Surrogate-model predictions

ML-HSE gives Ga on O's site next to interstitial Cu in β-Ga2O3 in C2/m a binding energy of the complex (Fermi energy at the conduction band edge, > 0 is attractive) of 1.12 eV.

estimated HSE predicts that H in an interstitial position adjacent to C in an interstitial position in θ-aluminium oxide in No. 12 has a binding energy of the complex (Fermi energy at mid-gap, > 0 is attractive) of 0.86 eV.

surrogate HSE predicts that Co in an interstitial position adjacent to a substitutional C impurity in germanium has a binding energy of the complex ((C$_{\mathrm{Ge}}$-Co$_{\mathrm{i}}$)$^{+}$ from C$_{\mathrm{Ge}}^{0}$ + Co$_{\mathrm{i}}^{+}$, > 0 is attractive) of -0.01 eV.

ML-estimated HSE predicts that the Si vacancy adjacent to K incorporated on the C sublattice in 4H-silicon carbide in No. 186 has a binding energy of the complex ((K$_{\mathrm{C}}$-V$_{\mathrm{Si}}$)$^{2-}$ from K$_{\mathrm{C}}^{-}$ + V$_{\mathrm{Si}}^{-}$, > 0 is attractive) of 4.77 eV.

surrogate HSE gives K in an interstitial position adjacent to P incorporated on the Si sublattice in zircon-type ZrSiO$_4$ a binding energy of the complex ((P$_{\mathrm{Si}}$-K$_{\mathrm{i}}$)$^{2-}$ from P$_{\mathrm{Si}}^{-}$ + K$_{\mathrm{i}}^{-}$, > 0 is attractive) of 1.47 eV.

estimated HSE gives Cu incorporated on the Y sublattice adjacent to C incorporated on the Y sublattice in bixbyite yttrium(III) oxide a binding energy of the complex ((C$_{\mathrm{Y}}$-Cu$_{\mathrm{Y}}$)$^{0}$ from C$_{\mathrm{Y}}^{+}$ + Cu$_{\mathrm{Y}}^{-}$, > 0 is attractive) of 1.3 eV.

ML-predicted HSE predicts that P incorporated on the O sublattice adjacent to Ba incorporated on the Hf sublattice in monoclinic hafnium dioxide has a binding energy of the complex ((Ba$_{\mathrm{Hf}}$-P$_{\mathrm{O}}$)$^{3-}$ from Ba$_{\mathrm{Hf}}^{2-}$ + P$_{\mathrm{O}}^{-}$, > 0 is attractive) of -0.21 eV.

surrogate HSE gives Zr incorporated on the Ti sublattice adjacent to Na incorporated on the Ti sublattice in anatase titania a binding energy of the complex (Fermi energy at mid-gap, > 0 is attractive) of -0.05 eV.

surrogate HSE predicts that O in an interstitial position adjacent to Nb incorporated on the Mo sublattice in molybdenite (molybdenum(IV) sulfide) in No. 194 has a binding energy of the complex ((Nb$_{\mathrm{Mo}}$-O$_{\mathrm{i}}$)$^{-}$ from Nb$_{\mathrm{Mo}}^{-}$ + O$_{\mathrm{i}}^{0}$, > 0 is attractive) of 0.08 eV.

surrogate HSE predicts that Li in an interstitial position adjacent to Sn incorporated on the Ga sublattice in gallium(III) arsenide has a binding energy of the complex ((Sn$_{\mathrm{Ga}}$-Li$_{\mathrm{i}}$)$^{0}$ from Sn$_{\mathrm{Ga}}^{+}$ + Li$_{\mathrm{i}}^{+}$ + 2 e⁻, > 0 is attractive) of -0.05 eV.

estimated HSE gives Sn incorporated on the W sublattice adjacent to Be incorporated on the W sublattice in 2H-tungsten diselenide a binding energy of the complex ((Be$_{\mathrm{W}}$-Sn$_{\mathrm{W}}$)$^{-}$ from Be$_{\mathrm{W}}^{-}$ + Sn$_{\mathrm{W}}^{0}$, > 0 is attractive) of 0.6 eV.

estimated HSE gives Sc on Sn's site next to W on Sn's site in rutile SnO2 in P42/mnm a binding energy of the complex ((Sc$_{\mathrm{Sn}}$-W$_{\mathrm{Sn}}$)$^{2+}$ from Sc$_{\mathrm{Sn}}^{0}$ + W$_{\mathrm{Sn}}^{2+}$, > 0 is attractive) of 0.48 eV.

ML-predicted HSE predicts that Ba on Zn's site next to Mg on Zn's site in InGaZnO4 in P2/m (an ordered alloy) has a binding energy of the complex (neutral pair from neutral constituents, > 0 is attractive) of 0.08 eV.

ML-HSE predicts that Nb incorporated on the Zr sublattice adjacent to Cl incorporated on the O sublattice in monoclinic zirconium oxide has a binding energy of the complex (neutral pair from neutral constituents, > 0 is attractive) of 1.07 eV.

ML-predicted HSE predicts that Be on La's site next to interstitial Cr in hexagonal La2O3 in P-3m1 has a binding energy of the complex ((Be$_{\mathrm{La}}$-Cr$_{\mathrm{i}}$)$^{3+}$ from Be$_{\mathrm{La}}^{-}$ + Cr$_{\mathrm{i}}^{4+}$, > 0 is attractive) of 2.44 eV.

ML-estimated HSE gives Ag on Si's site next to S on Si's site in diamond cubic Si in Fd-3m a binding energy of the complex ((Ag$_{\mathrm{Si}}$-S$_{\mathrm{Si}}$)$^{+}$ from Ag$_{\mathrm{Si}}^{0}$ + S$_{\mathrm{Si}}^{+}$, > 0 is attractive) of 1.94 eV.

ML-predicted HSE gives Ta incorporated on the Cu sublattice adjacent to Ga incorporated on the Cu sublattice in cuprite (dicopper oxide) a binding energy of the complex (neutral pair from neutral constituents, > 0 is attractive) of -0.14 eV.

surrogate HSE gives Cr in an interstitial position adjacent to the O vacancy in α-quartz germanium oxide in No. 152 a binding energy of the complex ((V$_{\mathrm{O}}$-Cr$_{\mathrm{i}}$)$^{2+}$ from V$_{\mathrm{O}}^{0}$ + Cr$_{\mathrm{i}}^{2+}$, > 0 is attractive) of 0.78 eV.

estimated HSE gives Na in an interstitial position adjacent to As incorporated on the Si sublattice in quartz (silicon dioxide) in No. 154 a binding energy of the complex ((As$_{\mathrm{Si}}$-Na$_{\mathrm{i}}$)$^{+}$ from As$_{\mathrm{Si}}^{0}$ + Na$_{\mathrm{i}}^{+}$, > 0 is attractive) of 0.32 eV.

ML-HSE predicts that Si incorporated on the Zr sublattice adjacent to Mn incorporated on the Hf sublattice in monoclinic ordered Hf$_{0.5}$Zr$_{0.5}$O$_2$ in No. 7 (chemically ordered alloy) has a binding energy of the complex ((Mn$_{\mathrm{Hf}}$-Si$_{\mathrm{Zr}}$)$^{2-}$ from Mn$_{\mathrm{Hf}}^{2-}$ + Si$_{\mathrm{Zr}}^{0}$, > 0 is attractive) of 0.31 eV.

estimated HSE predicts that Cu in an interstitial position adjacent to Ge incorporated on the In sublattice in bixbyite indium sesquioxide has a binding energy of the complex (Fermi energy at mid-gap, > 0 is attractive) of -0.2 eV.

surrogate HSE gives In on Ga's site next to Si on Sb's site in zinc-blende GaSb in F-43m a binding energy of the complex ((In$_{\mathrm{Ga}}$-Si$_{\mathrm{Sb}}$)$^{-}$ from In$_{\mathrm{Ga}}^{0}$ + Si$_{\mathrm{Sb}}^{-}$, > 0 is attractive) of 0.04 eV.

ML-predicted HSE predicts that Cl in an interstitial position adjacent to Nb incorporated on the Be sublattice in alpha-beryllia has a binding energy of the complex (neutral pair from neutral constituents, > 0 is attractive) of 3.29 eV.

estimated HSE gives Ni in an interstitial position adjacent to Al incorporated on the Ca sublattice in fluorite calcium fluoride a binding energy of the complex ((Al$_{\mathrm{Ca}}$-Ni$_{\mathrm{i}}$)$^{2-}$ from Al$_{\mathrm{Ca}}^{-}$ + Ni$_{\mathrm{i}}^{-}$, > 0 is attractive) of 0.79 eV.

ML-estimated HSE gives Re on Ga's site next to Zn on Ga's site in wurtzite GaN in P63mc a binding energy of the complex (Fermi energy at the conduction band edge, > 0 is attractive) of -0.01 eV.

estimated HSE predicts that Sn on Sc's site next to Sn on Sc's site in cubic Sc2O3 in Ia-3 has a binding energy of the complex ((Sn$_{\mathrm{Sc}}$-Sn$_{\mathrm{Sc}}$)$^{2-}$ from Sn$_{\mathrm{Sc}}^{-}$ + Sn$_{\mathrm{Sc}}^{-}$, > 0 is attractive) of -0.03 eV.

ML-predicted HSE gives Sn incorporated on the In sublattice adjacent to Re incorporated on the In sublattice in CuAu-type In$_{0.5}$Ga$_{0.5}$As (chemically ordered alloy) a binding energy of the complex (neutral pair from neutral constituents, > 0 is attractive) of 0 eV.

estimated HSE predicts that S incorporated on the Ge sublattice adjacent to K incorporated on the Ge sublattice in zincblende Si$_{0.5}$Ge$_{0.5}$ (chemically ordered alloy) has a binding energy of the complex ((K$_{\mathrm{Ge}}$-S$_{\mathrm{Ge}}$)$^{-}$ from K$_{\mathrm{Ge}}^{-}$ + S$_{\mathrm{Ge}}^{0}$, > 0 is attractive) of 1.93 eV.

ML-HSE gives P incorporated on the Si sublattice adjacent to Be incorporated on the Si sublattice in β-silicon nitride in No. 176 a binding energy of the complex ((Be$_{\mathrm{Si}}$-P$_{\mathrm{Si}}$)$^{3-}$ from Be$_{\mathrm{Si}}^{2-}$ + P$_{\mathrm{Si}}^{-}$, > 0 is attractive) of -0.5 eV.

ML-predicted HSE gives N incorporated on the Te sublattice adjacent to In incorporated on the Cd sublattice in cadmium telluride a binding energy of the complex (neutral pair from neutral constituents, > 0 is attractive) of 1.99 eV.

estimated HSE gives the Zn vacancy adjacent to Hf incorporated on the Zn sublattice in zinc(II) oxide a binding energy of the complex (neutral pair from neutral constituents, > 0 is attractive) of 5.46 eV.

estimated HSE predicts that Ca on Ga's site next to Sr on Ga's site in zinc-blende GaP in F-43m has a binding energy of the complex ((Ca$_{\mathrm{Ga}}$-Sr$_{\mathrm{Ga}}$)$^{2-}$ from Ca$_{\mathrm{Ga}}^{-}$ + Sr$_{\mathrm{Ga}}^{-}$, > 0 is attractive) of -0.35 eV.